Properties predicted by machine learning for materials that may not exist (not calculations):

Calculations on AgSnF6(111) (P-1) (from the bulk band edges) with ML-HSE06 yield an ionization energy of 10.3 eV. Calculations on La5Mo2O12(71-1) (C2/m) (from the bulk band edges) with ML-r²SCAN yield an ionization energy of 4.0 eV. With ML-HSE06, we obtain for Cd3Hg2Pd5Se5O30(001) (P-1) (from the bulk band edges) an ionization energy of 8.1 eV. Calculations on VSbF10(001) (P-1) (from the bulk band edges) with ML-r2SCAN+rVV10 yield an ionization energy of 10.8 eV. With ML-r2SCAN+rVV10, we obtain for the (201) surface of Ho2Se3 (Pnma) (from the bulk band edges) (remark: 4f levels left out) an ionization energy of 5.4 eV. With ML-r2SCAN+rVV10, we obtain for the (010) surface of Cs12Br13 (P2/m) (from the bulk band edges) an ionization energy of 5.2 eV. Calculations on the (10-11) surface of Rb3Rh2I9 (P63/mmc) (from the bulk band edges) with ML-HSE06 yield an ionization energy of 5.9 eV. With ML-r2SCAN+U, we obtain for BaNaMnF7(10-3) (P21/c) (from the bulk band edges) an ionization energy of 9.0 eV.